Please note that all values here are machine-learned estimates of the indicated method's results, not actual calculations or measurements. Some random noise has been added.

For a single Bi atom replacing N immediately neighbouring the V_B defect in bulk hexagonal BN, the pair binding energy (energy of the isolated neutral defects minus that of the neutral pair) at the ML-predicted HSE06 level of theory is about 8.2 eV.
This section concerns an interface holding 0.27 ML of F between In(101) and orthorhombic perovskite-type YAlO3(100) (remark: this method failed a lab check: a work of adhesion's change between two substrates), whose interfacial work of separation in ML-predicted r2SCAN+rVV10 is 1.21 J/m².
ML-predicted r2SCAN | B at a site normally held by Si at the Mo3Ge/SiGe(110) interface (remark: an idealized interface) | segregation energy (negative when the best interface site is more stable than a site inside the semiconductor) | -1.04 eV
Using ML-predicted r2SCAN, we find that the dopant segregation energy for Mo at an interstitial site at the interface of Sc on Si(001) (remark: an idealized interface) is about -2.39 eV.
Question: For one Ti atom in an interstitial position bound to the vacancy-dopant cluster Si2V in germanium, what is the interstitial binding energy (relative to the existing neutral cluster and a distant neutral interstitial, positive if bound) in ML-predicted HSE06? Answer: 3.7 eV.
Question: For an interface between TiAl2 and Si(111) containing the Te-on-Si substitution (remark: an idealized interface), what is the interface segregation energy in ML-predicted r2SCAN? Answer: about -1.51 eV.
With the ML-predicted r2SCAN+rVV10 functional, the work of separation (relaxed separated slabs minus the joined interface, per unit area, with the impurity on its preferred side) for the Ru(0001)/O-ended delafossite-type PdCoO2(0001) interface with 4.2 atoms/nm² of Ti (remark: this method has passed no lab check, and failed one on pairs that react) works out to 3.4 J/m2.
The ML-predicted HSE06 data give the interstitial binding energy (relative to the existing neutral cluster and a distant neutral interstitial, positive if bound) for the defect in Ge made by adding one Pt atom in an interstitial position to a vacancy decorated with four S on adjacent substitutional sites as about 1.9 eV.
In ML-predicted r2SCAN+rVV10, the relaxed work of adhesion associated with corundum-type Al2O3(0001) covered first with 4.3 H atoms per square nanometre and then with Sn(100) (remark: this method failed a lab check: a work of adhesion's change between two substrates) is about 0.5 J/m².
Estimated bulk-to-interface transfer energy (dopant energy at the best interface site minus that in the semiconductor) for an interface between ErSi and Si(110) containing a single Mn interstitial (remark: an idealized interface) (ML-predicted r2SCAN): -2.10 eV.
